Calculated results with some random noise added

formula; space group; system; theory; remark; complex binding energy ((Sc_Hf–Ti_Hf)^• formed from Sc_Hf^× + Ti_Hf^•, energy released on pairing) [eV]
monoclinic HfO2; P21/c; Sc on Hf's site next to Ti on Hf's site; approximate hybrid DFT (HSE06); the host may rearrange around Sc_Hf–Ti_Hf(+1); -0.38